graphite contact to ML MoS2 by ML-r²SCAN+rVV10 with HSE06 band edges (remark: this method failed a lab check) -> barrier height ΦBn 0.37 eV
HfNi2Si2/Si(110) Schottky contact by ML-r²SCAN with HSE06 band edges (remark: this method failed a lab check) -> barrier height ΦBn 0.51 eV